Output of a DFT surrogate (not first-principles results).

We ran ML-DFT-r2SCAN on Al3 Co2 Mn1 Ta2 W3 (P2/m, No. 10) and found that its bulk modulus is 214 GPa.

When Cu1 Ga1 In1 Sc1 (Pmmm, No. 47) is calculated with ML-DFT-r2SCAN, the bulk modulus is 91 GPa.

When Au1 Rh1 Zr3 (P2₁/m, No. 11) is calculated with ML-DFT-r2SCAN, the bulk modulus is 132 GPa.

When Pb1 Se4 Sr2 (Pnma, No. 62) is calculated with ML-DFT-r2SCAN, the bulk modulus is 30.2 GPa.

When Au2 Ge1 Ta1 (P2₁/m, No. 11) is calculated with ML-DFT-r2SCAN, the bulk modulus is 156 GPa.

We ran ML-r2SCAN+rVV10 on Hf1 Mg1 O6 Tm2 (P2₁, No. 4) and found that its bulk modulus is 172 GPa.

We ran ML-DFT-r2SCAN on Be3 F4 Hg1 I4 (Cc, No. 9) and found that its bulk modulus is 11.4 GPa.

When Al2 Ba2 Pd1 Sr2 (P2₁2₁2, No. 18) is calculated with ML-DFT-r2SCAN, the bulk modulus is 21.1 GPa.